* P4/nmm LiOH(001) on R-3m Ba3P2O8(0001): ML-r2SCAN+rVV10 (remark: this method failed a lab check) separation work 0.5 J m-2
* Tl2HgSiSe4 (I-42m): ML-r2SCAN+rVV10 (remark: without LO-TO splitting) highest Γ-point phonon frequency 410 cm^-1
* Ra20Al5Fe7O44 (Pm): ML-r²SCAN formation energy per atom -2.5 eV atom⁻¹
* Zr5Mg3 (P63/mcm), (0001) surface: ML-r²SCAN DFT-r2SCAN adsorption energy of atomic hydrogen -1.2 eV
* Sr6Pd2Ga (Fmmm): ML-r²SCAN plasma frequency 2.8 eV
* Au(100)/SrTiN2(001) junction, coincidence cell 2: ML-r2SCAN+rVV10 (remark: this method failed a lab check) separation work 1.2 J m-2
* Mn in Pt at 400 K: ML-r²SCAN grain boundary segregation free energy 0.1 eV
* Cs4PbO4 (P-1): ML-r²SCAN me* 0.5 m_0
* Ti5InAl4 (P4/mmm): ML-r²SCAN predicted band gap Eg 0.0 eV
* Ga8Fe2Cu2Ni3Ag (R-3m), (10-17) surface: ML-GGA-PBEsol work function Φ 4.7 eV
* NaInLa2Se4 (I422): ML-r²SCAN high-frequency dielectric constant ε∞ (r2SCAN) 8
* NbSe2(0001)/Se(10-10) junction, coincidence cell 2: ML-r2SCAN+rVV10 (remark: this method failed a lab check) separation work 0.3 J m-2